A fitted model's guesses for real and hypothetical materials (not calculations)

[ML-r2SCAN+rVV10] a-P₀.₀₉Se₀.₃₃S₀.₅₈ (remark: a learned potential made the glass): ρ = 2.7 g/cm3
[ML-r2SCAN with hybrid band edges] amorphous Tb0.6Si0.4O1.7 on 4H-SiC (remark: a learned potential made the glass; this method failed a lab check; 4f levels left out): conduction band offset (CBO, Tb₀.₆Si₀.₄O₁.₇ relative to 4H-SiC) = 1.3 eV
[an ML model of a dielectric-dependent hybrid with spin–orbit coupling] β-(AlₓGa₁₋ₓ)₂O₃ (x = 0.625)/β-(InₓGa₁₋ₓ)₂O₃ (x = 0.125) heterojunction, strained to β-Al₀.₅In₀.₅GaO₃ (001) (remark: this method failed a lab check): hole barrier from β-Al₁.₂₅Ga₀.₇₅O₃ into β-In₀.₂₅Ga₁.₇₅O₃ = -0.1 eV
[ML-r2SCAN meta-GGA] La₁₂Rh₆Te (space group Im3̄), (110)-oriented surface: E_surf = 0.8 J m-2
[ML-r2SCAN+rVV10 with HSE06 band edges] V₂O₅ (space group P2₁/m), S dopant on an O site (remark: further charges may be stable): donor level (+1/0) above E_v = 2.3 eV
[ML-HSE06 with spin–orbit coupling] In₀.₆₈₇₅Ga₀.₃₁₂₅As₀.₅₆₂₅P₀.₄₃₇₅/Al₀.₇₅Ga₀.₂₅As₀.₅₆₂₅Sb₀.₄₃₇₅ heterojunction, strained to In₀.₂₅Al₀.₇₅As (001) (remark: this method failed a lab check): hole barrier from In₀.₆₈₇₅Ga₀.₃₁₂₅As₀.₅₆₂₅P₀.₄₃₇₅ into Al₀.₇₅Ga₀.₂₅As₀.₅₆₂₅Sb₀.₄₃₇₅ = -0.2 eV
[ML-r2SCAN meta-GGA] Mg₁₆AlIn₈Pd₇ (space group Cmm2), (311)-oriented surface: workfunction = 3.9 eV
[ML-r2SCAN meta-GGA] SrIn₂Sb₂O₇ (space group R32), (101̄1)-oriented surface: E_surf = 0.6 J m-2
[ML-r2SCAN meta-GGA] Ac₂FeCu₂SiAg₂Se₈ (space group Pmn2₁): E_f = -0.9 eV/atom
[ML-r2SCAN meta-GGA] CdYMg₃₀O₃₂ (space group P4/mmm): predicted band gap = 0.0 eV
[ML-r2SCAN+rVV10] Rb₂BeSiSe₄ (space group Fddd): electron effective mass = 0.8 m0
[ML-r2SCAN meta-GGA] Ba₅V₂Hg₄TeO₁₀ (space group P1): E_f = -2.3 eV/atom
[ML-r2SCAN+rVV10] Ag(100)/monolayer Bi₂Te₃ contact: unrelaxed interfacial cleavage energy = 0.8 J m-2
[ML-r2SCAN+rVV10] amorphous silicon aluminum zirconium oxynitride (Al/(Si+Al+Zr) = 0.36, Zr/(Si+Al+Zr) = 0.16, N/(N+O) = 0.38) (remark: a learned potential made the glass): energy of formation ΔE_f = -2.4 eV/atom
[ML-r2SCAN meta-GGA] Ta2SnIr (space group P212121), neutral Ta vacancy, Ta-rich: E_f = 1.6 eV
[ML-r2SCAN meta-GGA] NiHf11O24 (space group P1): average linear thermal expansivity at room temperature = 7 10⁻⁶/K
[ML-r2SCAN meta-GGA] V₄W₄Ti₃ (space group C2/m), (311)-oriented surface: workfunction = 4.7 eV
[ML-r2SCAN+rVV10] R-3m Sb2Te3(0001) on Fm-3m PbS(100) (remark: this method failed a lab check): interface separation energy = 0.4 J m-2
[ML-r2SCAN+rVV10 with HSE06 band edges] YLaTe₃ (space group R3m), La-on-Y antisite defect, growth conditions most conducive to defect formation (remark: further charges may be stable): E_form (E_F at midgap) = 0.3 eV
[ML-r2SCAN+rVV10] C₆H₃Cl₃O₂S (space group P2₁/c): hole effective mass = 6 m0
[ML-r2SCAN meta-GGA] Zr₄In₃SbPt₄ (space group P4/mmm): E_f = -0.9 eV/atom
[ML-r2SCAN+U] SrHf₂Al₃B₂O₁₂ (space group R32): predicted band gap = 0.0 eV
[ML-r2SCAN+rVV10 with HSE06 band edges] V2O3(SeO3)2 (space group P21/c), interstitial H (remark: further charges may be stable): donor level (+1/0) above E_v = 2.3 eV
[ML-r2SCAN meta-GGA] MnSi (space group P2₁3), single Mn ↔ Si site swap, charge: 0: E_f (close antisite pair) = 2.7 eV